Machine-learning estimates for possibly hypothetical materials (not calculations).

We ran ML-DFT (r2SCAN) on the Ca1 Mg4 Zn2(211) surface [I4/mmm] and found that its workfunction is 3.5 eV. When Al0.375Ga0.625Sb/In0.25Al0.75As0.1875Sb0.8125 on GaSb(001) is calculated with ML-HSE06 + spin-orbit coupling (remark: this method failed a lab check), the valence band discontinuity ΔE<sub>v</sub> (positive if higher in Al<sub>0.375</sub>Ga<sub>0.625</sub>Sb) is 0.2 eV.